Estimated by a model fitted to DFT

When the first-neighbour pair formed by the Cu interstitial and a single F atom replacing O in theta-Al2O3 is calculated with ML-predicted HSE06 (remark: shallow levels aren't counted), the 0/-2 transition level relative to the CBM (downward) is 0.1 eV.
We ran surrogate HSE06 on Hf on Ti's site next to Y on Ti's site in anatase TiO2 (I41/amd) (remark: shallow levels aren't counted) and found that its CBM-referenced depth of ε(0/-1) is 2.69 eV.
When B in place of one Si atom paired with Hf substituting for Si in α-quartz SiO2 is calculated with ML-predicted HSE06 (remark: shallow levels aren't counted), the charge transition level (0/-1) below the conduction band minimum is 5.68 eV.
When the Ta_Zr substitutional defect and an interstitial Cu atom on neighbouring sites in zircon, ZrSiO4 is calculated with surrogate HSE06 (remark: shallow levels aren't counted), the depth of the +2/+1 level below the CBM is 1.98 eV.
We ran ML-predicted HSE06 on boron in place of one carbon atom paired with substitutional platinum on the carbon sublattice in 4H-SiC (remark: shallow levels aren't counted) and found that its distance of the +3/+2 level below the conduction band is 2.74 eV.
We ran ML-estimated HSE06 on one Si atom in place of a host C atom next to interstitial Cl in C (Fd-3m) (remark: shallow levels aren't counted) and found that its transition level below conduction band (+1/0) is 2.32 eV.
When a complex of indium substituting for scandium and an extra, interstitial lithium atom in cubic Sc2O3 (Ia-3) is calculated with surrogate HSE06 (remark: shallow levels aren't counted), the depth of the +1/-1 level below the CBM is 0.7 eV.
When interstitial Cr beside a missing N atom in wurtzite GaN is calculated with estimated HSE06 (remark: shallow levels aren't counted), the charge transition level (+3/+2) below the conduction band minimum is 2.35 eV.